# Machine-learning estimates

ML-HSE run on triclinic At5CuLi4Os2P8 [P-1] finished: predicted band gap = 1.58 eV
ML-HSE run on Ba4SbN [C2/c] finished: predicted band gap = 0.00 eV
ML-HSE run on monoclinic GaMgN21OP12 [Cc] finished: predicted band gap = 4.77 eV
ML-HSE run on tetragonal Cu3TaTe4 (copper tantalum telluride) [P-42m] finished: predicted band gap = 1.62 eV
ML-HSE run on monoclinic Al2Ga2O8Ti [C2/m] finished: predicted band gap = 4.17 eV
ML-G0W0 with spin-orbit coupling run on Sc2VO4 [P-1] finished: predicted band gap = 2.29 eV
ML-HSE06+D3 run on orthorhombic Ba5Sb6Sn2 [Pbam] finished: predicted band gap = 0.21 eV
ML-HSE run on orthorhombic CsH3N2Zn [Pnma] finished: predicted band gap = 3.23 eV
ML-HSE run on trigonal Cd3S2Se [P3m1] finished: predicted band gap = 1.76 eV
ML-HSE06+D3 run on cubic Ag3NbSe4 [P-43m] finished: predicted band gap = 2.20 eV
ML-HSE run on monoclinic AgAlSe4Sr2 [P21/c] finished: predicted band gap = 2.68 eV
ML-HSE run on triclinic C5H9ErN2O8 [P-1] (remark: 4f levels left out) finished: predicted band gap = 5.70 eV
ML-DD-r2SCANH with spin-orbit coupling run on FrSrO2 [R-3c] finished: predicted band gap = 4.31 eV
ML-HSE run on AgYSiBO6 [P21] finished: predicted band gap = 1.78 eV
ML-HSE run on HgPtPo2Cl2 [P3121] finished: predicted band gap = 1.17 eV
ML-HSE run on tetragonal CoGe2IrLa [P4/nmm] finished: predicted band gap = 0.00 eV
ML-HSE run on monoclinic MgNa4O6Te [C2] finished: predicted band gap = 4.61 eV
ML-HSE run on cubic Bi3Li3O12Te2 [Ia-3d] finished: predicted band gap = 4.38 eV
ML-HSE run on hexagonal Ir3Ni2Th [P6/mmm] finished: predicted band gap = 0.00 eV
ML-DD-r2SCANH with spin-orbit coupling run on trigonal CsO6SbTi2 [P-3] finished: predicted band gap = 5.39 eV
ML-HSE run on monoclinic Bi4H2Lu4O10Sr11 [P21/c] finished: predicted band gap = 1.66 eV
ML-HSE run on trigonal BiGaHNa [P3m1] finished: predicted band gap = 0.42 eV
ML-HSE run on orthorhombic Ba4CoNb10O30 [Imm2] finished: predicted band gap = 3.18 eV
ML-HSE run on Y3Zr9O23 [P1] finished: predicted band gap = 2.06 eV
ML-HSE run on tetragonal AsCd2I3K2 [P-4m2] finished: predicted band gap = 1.89 eV
ML-HSE run on KGa9Sn2O16 [R-3m] finished: predicted band gap = 3.43 eV
ML-HSE run on orthorhombic O4OsZn [Cmmm] finished: predicted band gap = 1.03 eV
ML-HSE run on Ga2SiTe5 [C2] finished: predicted band gap = 1.21 eV
ML-HSE run on monoclinic BiCoF6 [C2/m] finished: predicted band gap = 3.00 eV
ML-HSE run on C12H8IClF2O4 [P-1] finished: predicted band gap = 3.88 eV
an ML model of an optimally tuned hybrid with spin-orbit coupling run on monoclinic Ag2As2O7 [C2/m] finished: predicted band gap = 2.29 eV
ML-HSE run on tetragonal Al2N2Se2Zr [I4/mmm] finished: predicted band gap = 0.71 eV